Machine-learning estimates, not calculations

ML-r2SCAN+rVV10 run on P63/mmc PtSn(10-10) on I4/mmm K2MgH4(001) (remark: this method failed a lab check: work of separation) finished: work of separation = 0.7 J/m²
ML-r2SCAN+rVV10 run on monoclinic Ba2ZnO3(001) on orthorhombic LaYO3(100) finished: work of separation = 1.4 J/m²
ML-r2SCAN+rVV10 run on Fd-3m Si(111) on Fdd2 PtF4(110) finished: work of separation = 2.8 J/m²
ML-r2SCAN+rVV10 run on P6/mmm BaAg5(0001) on P63/mcm Ta5N6(0001) finished: work of separation = 1.9 J/m²